# Predictions of a model fitted to DFT for known or invented materials (not first-principles results)

Calculations on Rh₂Au₄Ge₃P [P4̄m2] with ML-DFT-r2SCAN yield a modulus of rigidity of 25.4 GPa.

With ML-r2SCAN+U, we obtain for Sr₂TiNbO₆ [C222] a modulus of rigidity of 93 GPa.